Estimated by a model fitted to DFT

formula, symmetry, system, theory, result
HfO2, P21/c, "+1 state of mobile interstitial I, monoclinic", ML-r2SCAN, migration barrier 1.8 eV
SnO, P4/nmm, "vanadium migration by the interstitial mechanism, tetragonal, charge +2", ML-HSE06, migration barrier 0.96 eV
3C-SiC, -, Fe_int(+1), estimated HSE06, hopping barrier for long-range diffusion 2.55 eV
zinc-blende BAs, -, "B-site Ca with an adjacent B vacancy, q = 0", surrogate r2SCAN, long-range migration barrier 3.59 eV
Si, Fd-3m, "Au migration by the interstitial mechanism, diamond-cubic, charge -1", ML-r2SCAN, migration barrier 0.57 eV
bixbyite In2O3, -, Li_In + V_In complex [-5], ML-predicted r2SCAN, rate-limiting migration barrier 1.56 eV
WC-type TaN, -, Ru_N-V_N pair, ML-predicted r2SCAN, migration barrier 4.98 eV
Si3N4, P63/m, "Ti(i) in the +1 charge state, β-phase", surrogate r2SCAN, long-range migration barrier 0.7 eV
zinc-blende CdTe, -, interstitially diffusing Re in charge state -1, surrogate HSE06, migration barrier 1 eV
tetragonal SrTiO3, -, +2 state of Mo on interstitial sites, ML-estimated r2SCAN, hopping barrier for long-range diffusion 1.78 eV
fluorite-type NiSi2, -, P_Ni–V_Ni pair, ML-r2SCAN, migration barrier 2.6 eV
"hafnon, HfSiO4", -, diffusing Cd interstitials with charge 0, estimated r2SCAN, activation energy for migration 0.26 eV
ZnSe, -, "Be on Zn moving with a neighbouring V_Zn in charge state -2, zinc-blende", estimated r2SCAN, migration barrier 1.47 eV
cubic BN, -, -4 state of Sr_B–V_B pair, ML-r2SCAN, kinetic barrier to long-range diffusion 3.55 eV
diamond, -, Ru on interstitial sites [+2], ML-r2SCAN, energy barrier for diffusion (excluding formation) 3.15 eV
GaN, -, "Mn on the Ga site paired with a Ga vacancy in the -3 charge state, wurtzite", estimated HSE06, migration enthalpy 2.15 eV